# Neural-network predictions for materials that may not exist (not first-principles results)

With ML-DFT-r2SCAN, we obtain for Ba2Na2Li2CeO6 (space group C2) (remark: without LO-TO splitting) a top optical phonon of 594 cm⁻¹.

With ML-DFT-HSE06, we obtain for O substituting for Sn (O(Sn)) in Ag2CdSnS4 (space group I-42m) (remark: further charges may be stable) a transition level above valence band (0/-1) of 1.04 eV.

With ML-DFT-r2SCAN, we obtain for MgAu2HfO4 (space group P2/c) a bulk modulus of 137 GPa.

Calculations on interstitial Ni in Cu6Zn3As4S12 (space group R3) (in the growth that favours it most) with ML-r2SCAN with HSE06 band edges (remark: further charges may be stable) yield a formation energy with Fermi level in mid gap of 1.62 eV.

Calculations on Zr2TcTl (space group P4/mmm) with ML-DFT-r2SCAN yield an energy of formation of -0.32 eV per atom.

Calculations on a Pd(111)/ZnAl2S4(110) stack, coincidence cell 2 with ML-r2SCAN+rVV10 (remark: this method failed a lab check) yield a work of separation of 1.57 J/m².

Calculations on Zr2Co on 4H-SiC(000-1) with ML-r2SCAN with HSE06 band edges (remark: this method failed a lab check) yield an electron barrier of 1.60 eV.

With ML-DD-RSH-CAM, we obtain for Si substituting for Ga (Si(Ga)) in InGa2Sb3 (space group Cc) (remark: further charges may be stable) a transition level above valence band (+1/0) of 0.71 eV.

With ML-DFT-r2SCAN, we obtain for YVRuGa (space group P4/nmm) a shear modulus of 48.4 GPa.

With ML-r2SCAN with hybrid band edges, we obtain for amorphous Al0.8Ti0.2O0.97N0.42 on a GaN substrate (remark: a learned potential made the glass; this method failed a lab check) an electron barrier of 1.33 eV.

With ML-r2SCAN+rVV10, we obtain for Tl4Si2Te5Se (space group P-1) an estimated band gap of 1.00 eV.

With ML-r2SCAN+U, we obtain for Cu(HSO4)2 (space group P-1) a mean electron mass of 27.4 electron masses.

With ML-r2SCAN+rVV10, we obtain for a-Zn0.75Al0.11Si0.1Sn0.04O1.195 (remark: a learned potential made the glass) a formation energy of -1.96 eV/atom.

Calculations on Sr2Hf2Si4P11 (space group Pnna) with ML-DFT-r2SCAN yield a bulk modulus of 70 GPa.

With ML-r2SCAN+rVV10, we obtain for Ca3Mg2Al10S20 (space group Cccm) a bulk modulus of 49.2 GPa.

With an ML model of a learned potential, we obtain for a-Si0.81Sc0.12Ti0.07O1.94 a density of 2.31 g/cm³.

With an ML model of a dielectric-dependent hybrid+SOC, we obtain for the β-AlGaO3/β-Al0.5In0.5GaO3 heterojunction, strained to β-Al0.75Ga1.25O3 (001) (remark: this method failed a lab check) a hole barrier from the first layer into the second of -0.44 eV.

Calculations on Cr3Ag deposited on amorphous SiO2 with ML-DFT-r2SCAN (remark: a learned potential made the glass) yield a unrelaxed work of separation of 0.47 J/m².

Calculations on MgNi2Mo9F60 (space group P-1) with ML-r2SCAN+U+rVV10 yield a mean electron mass of 26.2 electron masses.

With ML-r2SCAN+rVV10, we obtain for the (105) face of BaRh2Sb2 (space group I4/mmm) a surface energy of 0.81 J/m².

With ML-DFT-r2SCAN, we obtain for Ti4Si4C3 (space group R-3m) an estimated band gap of 0.00 eV.

With ML-DFT-r2SCAN, we obtain for Tb5Zn24 (space group I-43m) (remark: 4f levels left out) an estimated band gap of 0.00 eV.

With ML-r2SCAN+rVV10 with HSE06 band edges, we obtain for Pm-3m BaMoO3(100) on P42/m PdS(110) (remark: this method failed a lab check) an electron barrier of -0.04 eV.

With ML-DFT-r2SCAN, we obtain for K2CsIrCl6 (space group Fm-3m) a mean electron mass of 0.87 electron masses.